ML estimates.

We ran ML-DFT-r2SCAN on CuZn4S5 in Imm2 and found that its mean field temperature is 79 K.
We ran ML-DFT-r2SCAN on AgLiO₈Zr₄ in Cmmm and found that its cohesive energy is 6.64 eV/atom.
When TaC on 6H-SiC(000-1) is calculated with ML-r²SCAN with HSE06 band edges (remark: this method failed a lab check), the hole barrier is 2.48 eV.
When AlFe₂Ga in Fm3̄m is calculated with ML-DFT-r2SCAN, the resistivity times mean free path is 12.5 ×10⁻¹⁶ Ω m².